Estimated by a model fitted to DFT

cubic MgCu2(100)/tetragonal ZnF2(100) junction | estimated r2SCAN+rVV10 (remark: this method failed a lab check: work of separation) | work of separation: 1.98 J/m²
cubic Pd(100)/cubic LiZnN(100) junction | estimated r2SCAN+rVV10 (remark: this method failed a lab check: work of separation) | work of separation: 2.07 J/m²
P4/nmm LaOF(001) on Fm-3m MnO(100) | estimated r2SCAN+rVV10 | work of separation: 1.13 J/m²
Ce(001) on Ta2B(101) (CuAl2 structure) | estimated r2SCAN+rVV10 (remark: this method has passed no lab check, and failed one on pairs that react) | work of separation: 3.43 J/m²
hexagonal BaAgSb(11-20)/orthorhombic RuGa2(001) junction | estimated r2SCAN+rVV10 | work of separation: 1.68 J/m²
P4/mmm NbRu(101) on Ia-3 Gd2O3(110) | estimated r2SCAN+rVV10 (remark: this method failed a lab check: work of separation) | work of separation: 2.25 J/m²
orthorhombic Cu3Sn(021)/cubic Cr(110) junction | estimated r2SCAN+rVV10 | work of separation: 3.32 J/m²
cubic LaSn3(110)/cubic Ir2P(110) junction | estimated r2SCAN+rVV10 | work of separation: 2.78 J/m²
tetragonal Pt2Si(101)/tetragonal Hf2Ge(112) junction | estimated r2SCAN+rVV10 | work of separation: 3.71 J/m²
tetragonal TaP(001)/tetragonal Cr5B3(001) junction | estimated r2SCAN+rVV10 | work of separation: 5.49 J/m²
hexagonal Nb2AlC(0001)/orthorhombic Ag2BaSnS4(100) junction | estimated r2SCAN+rVV10 (remark: this method failed a lab check: work of separation) | work of separation: 2.81 J/m²
tetragonal RuO2(110)/cubic Pb(100) junction | estimated r2SCAN+rVV10 | work of separation: 1.37 J/m²